Estimates, from a fitted model

# ML-estimated bandgap [eV]; ML-estimated bulk modulus [GPa]; ML-estimated heat conductivity [W m⁻¹ K⁻¹]; ML-estimated elastic modulus E [GPa]; ML-estimated optical dielectric constant
SnPb₀.₆Zn₀.₄S₂, 1.49 36 0.57 48.5 10.5
Sr2ZnPN, 1.46 61 2.4 92 7.0
Sr₄Ge₀.₂₅Bi₂.₇₅, 0.48 34 0.67 44.1 11.2
Co₀.₃Zn₀.₇GeMn₂O₆, 2.29 150 3.2 154 4.39
Ca₂NiMoO₆, 1.96 150 2.7 182 4.69
Cu2ZnSn0.24Ge0.76S4, 1.96 80 3.0 88 7.0
MnAsS₃, 2.10 32 2.8 47.8 7.1
In₀.₉Al₀.₁BrO₀.₀₅, 1.93 16 0.41 18.5 5.9